Estimated by a model fitted to DFT

beta-Ga2O3, Co–Al complex (Co(i)–Al(Ga)) by ML-HSE06 hybrid DFT => Eb for Al(Ga)^{×} + Co(i)^{•} → (Al(Ga)-Co(i))^{•} (positive = bound) -0.04 eV
BN (F-43m), Li migration by the vacancy mechanism, zinc-blende, on B's site, paired with a vacancy of B, charge -5 by surrogate r2SCAN meta-GGA => migration barrier 3.11 eV
wurtzite GaN (No. 186), H–Ba complex (H(i)–Ba(Ga)) by ML-HSE06 hybrid DFT (remark: shallow levels aren't counted) => (+/0) level relative to the valence band maximum 0.54 eV
bixbyite In2O3, Fe interstitial migration, q = +4 by ML-r2SCAN meta-GGA => migration barrier 1.3 eV
wurtzite ZnO (No. 186), Zn–N complex (Zn(O)–N(O)) by ML-estimated HSE06 hybrid DFT => Eb for neutral pair from neutral constituents (positive = bound) 1.78 eV
cubic diamond (C), F–Mg complex (F(i)–Mg(C)) by surrogate HSE06 hybrid DFT => Eb for neutral pair from neutral constituents (positive = bound) 4.57 eV
α-Al2O3 (R-3c), Re on Al's site next to Te on O's site by ML-estimated HSE06 hybrid DFT => Eb for n-type limit, EF = Ec (positive = bound) 1.17 eV
baddeleyite-type HfO2, Cu–C complex (Cu(i)–C(Hf)) by ML-predicted HSE06 hybrid DFT => Eb for C(Hf)^{•} + Cu(i)^{••} → (C(Hf)-Cu(i))^{•••} (positive = bound) 1.49 eV